ML-RPBE predicts that CeSn₄Zn₂(110) surface [I4/mmm, no. 139] has an adsorption energy of OH by RPBE of -0.83 eV. ML-r²SCAN gives the (111) surface of Al2Te3 [Cc] an adsorption energy of OH by r2SCAN of -0.60 eV. ML-RPBE gives TaRuSi(100) surface [Ima2, no. 46] an adsorption energy of H by RPBE of -0.70 eV. ML-BEEF-vdW, on RPBE's structures gives the (110) surface of TiNiB [Cmcm] an adsorption energy of N by BEEF-vdW of -1.80 eV. an ML model of the study of adsorption in HSE06+D4 (starting from r²SCAN's structures) predicts that Ba₂GaPbN(203̄) surface [P2₁/m, no. 11] has an adsorption energy of CO by HSE06+D4 of -1.10 eV. ML-RPBE gives BaMg₃Si₂₀Ag₃(010) surface [Amm2, no. 38] an adsorption energy of OH by RPBE of -1.37 eV. ML-RPBE gives the (10-12) surface of Pt2In2Al [P-3m1] an adsorption energy of S by RPBE of -0.72 eV. ML-RPBE gives Hf₃Sc₄Al₅Cr₃Re(201̄) surface [C2/m, no. 12] an adsorption energy of N by RPBE of -2.14 eV. an ML model of the study of adsorption in HSE06 (starting from r²SCAN+rVV10's structures) gives Sc₁₀S₁₉(001) surface [P4₂/n, no. 86] an adsorption energy of H by HSE06 of 0.18 eV. ML-RPBE predicts that ScNiBiO(102) surface [P4/nmm, no. 129] has an adsorption energy of CO by RPBE of -0.95 eV. ML-RPBE gives the (102) surface of K3V(O2)4 [I-42m] an adsorption energy of H by RPBE of -0.72 eV. ML-RPBE predicts that WSn₂(0001) surface [P6₂22, no. 180] has an adsorption energy of N by RPBE of -0.76 eV. ML-r²SCAN gives the (021) surface of Er4Ni3Si [Pmm2] an adsorption energy of H by r2SCAN of -0.98 eV. ML-RPBE predicts that the (10-11) surface of InSi2 [P-3m1] has an adsorption energy of H by RPBE of -0.22 eV. ML-RPBE gives PrPd₃Si(111) surface [P4mm, no. 99] an adsorption energy of S by RPBE of -1.62 eV. an ML model of the study of adsorption in HSE06 (starting from r²SCAN's structures) predicts that the (001) surface of CrGa2 [Immm] has an adsorption energy of Cl by HSE06 of -1.04 eV. ML-BEEF-vdW, on RPBE's structures gives Ni₃Zr(001) surface [Pmmn, no. 59] an adsorption energy of H by BEEF-vdW of -0.67 eV. an ML model of the study of adsorption in HSE06+D4 (starting from r²SCAN's structures) gives Zr₂₀PbBi₁₁(001) surface [Amm2, no. 38] an adsorption energy of H by HSE06+D4 of -1.27 eV. ML-r²SCAN predicts that Fe₃Pd(110) surface [Fm3̄m, no. 225] has an adsorption energy of N by r2SCAN of -1.00 eV. ML-RPBE gives the (0001) surface of RuGe7As8 [P63/mmc] an adsorption energy of H by RPBE of 0.11 eV. ML-RPBE predicts that GaBiPd₂(211) surface [Pnma, no. 62] has an adsorption energy of O by RPBE of 0.80 eV. ML-r²SCAN gives LiCu₂PSe₄(001) surface [I4̄2m, no. 121] an adsorption energy of S by r2SCAN of 0.72 eV. an ML model of the study of adsorption in HSE06+D4 (starting from r²SCAN's structures) predicts that TaCoSb₁₆Ir₇Pd₁₂Pt₃(110) surface [P1, no. 1] has an adsorption energy of S by HSE06+D4 of -1.28 eV. an ML model of the study of adsorption in HSE06+D4 (starting from r²SCAN's structures) gives Sc₅RhPt₂(041) surface [Pbam, no. 55] an adsorption energy of S by HSE06+D4 of -3.56 eV.